Surrogate-model predictions

K on Hf's site next to Si on O's site in monoclinic HfO2 in P21/c was studied in surrogate hybrid DFT (HSE06), where its complex binding energy (positive if bound) for K_Hf (q = -1) + Si_O (q = +6) → (K_Hf-Si_O) (q = +5) equals 4.51 eV. Within ML-hybrid DFT (HSE06), the Sr_Ga–V_Ga center in GaN is found to have a complex binding energy (positive if bound) for Sr_Ga (q = -1) + V_Ga (q = -2) → (Sr_Ga-V_Ga) (q = -3) of 0.09 eV. Within estimated hybrid DFT (HSE06), the Pd_Si–Sc_Si center in 4H-SiC is found to have a complex binding energy (positive if bound) for Pd_Si (q = 0) + Sc_Si (q = -1) → (Pd_Si-Sc_Si) (q = -1) of 0.13 eV. The N_O–Sb_Ga center in monoclinic Ga₂O₃ was studied in ML-predicted hybrid DFT (HSE06), where its complex binding energy (positive if bound) for neutral defects equals 1.76 eV.